ML-r²SCAN+rVV10 gives La–S glass (13 at.% La and 87 at.% S) (remark: a learned potential made the glass) a formation energy of -0.41 eV/atom.
ML-r²SCAN+rVV10 gives zinc silicon oxide glass (Si/(Zn+Si) = 0.15) (remark: a learned potential made the glass) a formation energy of -1.85 eV/atom.
ML-r2SCAN meta-GGA predicts that Fe–Zr–B glass (79 at.% Fe, 6 at.% Zr and 15 at.% B) (remark: a learned potential made the glass) has a formation energy of 0.04 eV/atom.
ML-r2SCAN meta-GGA gives Fe–Zr–C glass (64 at.% Fe, 23 at.% Zr and 13 at.% C) (remark: a learned potential made the glass) a formation energy of 0.04 eV/atom.